Estimated by a model fitted to DFT

Q: What does estimated r2SCAN+rVV10 give for Fd-3m YIr2(110) on I4/mmm WSi2(101)?
A: The work of separation is 4.29 J/m^2.

Q: What does estimated r2SCAN+rVV10 give for I4/mmm Pt2Si(101) on Pm-3m FeNi3(100)?
A: The work of separation is 3.46 J/m^2.

Q: What does estimated r2SCAN+rVV10 give for P63/mmc MgMoN2(0001) on Fddd Ag2SeO4(001)?
A: The work of separation is 1.8 J/m^2.

Task: estimate the estimated r2SCAN+rVV10 result for P63/mmc BN(0001) on a Pnma ScAlO3(110) substrate.
Answer: work of separation 0.45 J/m^2